Estimates for ideal, clean interfaces

Pa-3 PdSb2(100) on Fm-3m HfN(100)
functional: estimated r2SCAN+rVV10
work per unit area to separate the interface into two free surfaces: 1.8 J m-2

I4_1/a CaWO4(001)/P6_3/mmc BN(0001) stack
functional: estimated r2SCAN+rVV10
work per unit area to separate the interface into two free surfaces: 0.3 J m-2

Pm-3m HoTl(110) on P2/c YTaO4(001)
functional: estimated r2SCAN+rVV10
remark: this method failed a lab check: work of separation
work per unit area to separate the interface into two free surfaces: 1.5 J m-2

Fd-3m LaPt2(111)/P-3m1 ZrS2(0001) stack
functional: estimated r2SCAN+rVV10
remark: this method failed a lab check: work of separation
work per unit area to separate the interface into two free surfaces: 1.6 J m-2

P2_1/c MoO2(10-1)/Pnma LaInO3(110) stack
functional: estimated r2SCAN+rVV10
remark: this method failed a lab check: work of separation
work per unit area to separate the interface into two free surfaces: 1.3 J m-2

Fm-3m Li2Se(110) on Fd-3m Y2Ti2O7(110)
functional: estimated r2SCAN+rVV10
work per unit area to separate the interface into two free surfaces: 0.6 J m-2

P6/mmm YB2(11-20)/P6_3/mmc Zn(10-10) stack
functional: estimated r2SCAN+rVV10
work per unit area to separate the interface into two free surfaces: 2.3 J m-2

Pm-3n Nb3Au(110)/R-3m RbTbSe2(0001) stack
functional: estimated r2SCAN+rVV10
remark: this method failed a lab check: work of separation
work per unit area to separate the interface into two free surfaces: 0.6 J m-2

P4/mbm Nb3Si2(110)/I4/mcm V5Si3(101) stack
functional: estimated r2SCAN+rVV10
work per unit area to separate the interface into two free surfaces: 4.9 J m-2

Cmcm FeAl6(100)/Pnma NiGe(001) stack
functional: estimated r2SCAN+rVV10
work per unit area to separate the interface into two free surfaces: 2.6 J m-2

Cmcm ZrSi2(010) on P21/c Pt5Se4(001)
functional: estimated r2SCAN+rVV10
work per unit area to separate the interface into two free surfaces: 2.6 J m-2

P4/mbm Ta3B2(100)/Fm-3m YSe(100) stack
functional: estimated r2SCAN+rVV10
work per unit area to separate the interface into two free surfaces: 1.9 J m-2

Fm-3m PtIn2(111)/P4_2/mnm MgF2(100) stack
functional: estimated r2SCAN+rVV10
remark: this method failed a lab check: work of separation
work per unit area to separate the interface into two free surfaces: 0.3 J m-2

Pm-3m TbMg(100)/R-3m CaCN2(01-12) stack
functional: estimated r2SCAN+rVV10
remark: this method failed a lab check: work of separation
work per unit area to separate the interface into two free surfaces: 1.1 J m-2

Fm-3m ThO2(110)/Fm-3m CdF2(110) stack
functional: estimated r2SCAN+rVV10
work per unit area to separate the interface into two free surfaces: 2.2 J m-2

P4/nmm ZrSiSe(001)/Pnma SrSnO3(010) stack
functional: estimated r2SCAN+rVV10
remark: this method failed a lab check: work of separation
work per unit area to separate the interface into two free surfaces: 0.4 J m-2